Surrogate-model predictions

When KF(100) grown on FeAs$_{2}$(101) is calculated with estimated r²SCAN+rVV10, the work of separation is 0.3 J/m^2. When Nb$_{3}$Si$_{2}$(110) grown on Co$_{2}$MnSi(110) is calculated with estimated r²SCAN+rVV10, the work of separation is 4.06 J/m^2. When Fm-3m InTe(110) on I4/mmm ZrH2(101) is calculated with estimated r²SCAN+rVV10, the work of separation is 1.19 J/m^2. We ran estimated r²SCAN+rVV10 on Zr$_{5}$Al$_{3}$C(0001) grown on BaMg$_{2}$Bi$_{2}$(0001) (remark: this method failed a lab check: work of separation) and found that its work of separation is 2.36 J/m^2. We ran estimated r²SCAN+rVV10 on P42/mnm RuO2(100) on Pnma GdScO3(100) (remark: this method failed a lab check: work of separation) and found that its work of separation is 2.35 J/m^2. When NaMgF$_{3}$(010) grown on InP(110) is calculated with estimated r²SCAN+rVV10, the work of separation is 0.33 J/m^2. We ran estimated r²SCAN+rVV10 on P-6m2 InSe(0001) on P213 RuSi(100) and found that its work of separation is 0.8 J/m^2. When I4/mcm Ir3Si(101) on P63/mmc AlTi4N3(0001) is calculated with estimated r²SCAN+rVV10, the work of separation is 6.2 J/m^2. When LaMg$_{3}$(100) grown on Ac(110) is calculated with estimated r²SCAN+rVV10, the work of separation is 1.49 J/m^2. When ThN(100) grown on Fe$_{2}$B(211) is calculated with estimated r²SCAN+rVV10, the work of separation is 2.83 J/m^2. We ran estimated r²SCAN+rVV10 on Sr(111) on NiGe(111) (MnP structure) (remark: this method has passed no lab check, and failed one on pairs that react) and found that its work of separation is 1.92 J/m^2. We ran estimated r²SCAN+rVV10 on Pt(111) grown on MgCu$_{2}$(110) and found that its work of separation is 3.88 J/m^2. When La(001) bonded to VB(111) (CrB type) is calculated with estimated r²SCAN+rVV10 (remark: this method has passed no lab check, and failed one on pairs that react), the work of separation is 2.89 J/m^2. When MgNb$_{2}$O$_{6}$(100) grown on WSe$_{2}$(0001) is calculated with estimated r²SCAN+rVV10, the work of separation is 0.4 J/m^2. We ran estimated r²SCAN+rVV10 on TaON(100) grown on CaMoO$_{4}$(001) and found that its work of separation is 1.96 J/m^2. When I41/amd ScVO4(110) on R3c LiNbO3(11-20) is calculated with estimated r²SCAN+rVV10, the work of separation is 1.27 J/m^2. We ran estimated r²SCAN+rVV10 on BaAg$_{5}$(10-10) grown on InTe(100) and found that its work of separation is 1.24 J/m^2. When Pnma Co2Si(001) on Pm-3m NdHg(111) is calculated with estimated r²SCAN+rVV10, the work of separation is 2.78 J/m^2. We ran estimated r²SCAN+rVV10 on Pnma Cr3C2(001) on Pnma GeS(100) (remark: this method failed a lab check: work of separation) and found that its work of separation is 2.43 J/m^2. We ran estimated r²SCAN+rVV10 on Cu$_{2}$CdSnTe$_{4}$(001) grown on Ca$_{4}$P$_{2}$O(001) and found that its work of separation is 0.85 J/m^2. When Pnma SrHfO3(010) on Pnma LaAsTe(001) is calculated with estimated r²SCAN+rVV10, the work of separation is 1.43 J/m^2. When P-31c Ti3O(10-10) on P21 Te2O5(001) is calculated with estimated r²SCAN+rVV10 (remark: this method failed a lab check: work of separation), the work of separation is 6.2 J/m^2. We ran estimated r²SCAN+rVV10 on Fd-3m PrMg2(110) on R-3m PtCoO2(01-12) and found that its work of separation is 3.31 J/m^2. When R-3c LaAlO3(11-20) on Fm-3m BaF2(111) is calculated with estimated r²SCAN+rVV10, the work of separation is 0.98 J/m^2. When R-3 Ba2BiSbO6(01-12) on I-42d CuAlTe2(001) is calculated with estimated r²SCAN+rVV10, the work of separation is 0.85 J/m^2. When HfSi(210) grown on KI(100) is calculated with estimated r²SCAN+rVV10 (remark: this method failed a lab check: work of separation), the work of separation is 0.54 J/m^2. We ran estimated r²SCAN+rVV10 on Cr(100) grown on MnS(100) (remark: this method failed a lab check: work of separation) and found that its work of separation is 1.6 J/m^2. When CuAl$_{2}$(110) grown on Rh(100) is calculated with estimated r²SCAN+rVV10, the work of separation is 5.47 J/m^2. When bcc W(110) grown on RbSmS$_{2}$(0001) is calculated with estimated r²SCAN+rVV10 (remark: this method failed a lab check: work of separation), the work of separation is 0.33 J/m^2. When Ca(111) bonded to MoSi$_{2}$(101) (molybdenum disilicide type) is calculated with estimated r²SCAN+rVV10 (remark: this method has passed no lab check, and failed one on pairs that react), the work of separation is 2.35 J/m^2. We ran estimated r²SCAN+rVV10 on I4/mcm TiSb2(110) on I4/mcm Hf2Si(001) and found that its work of separation is 2.94 J/m^2. When I4/mcm Mo5Si3(100) on I41/amd LuVO4(110) is calculated with estimated r²SCAN+rVV10 (remark: this method failed a lab check: work of separation), the work of separation is 1.13 J/m^2.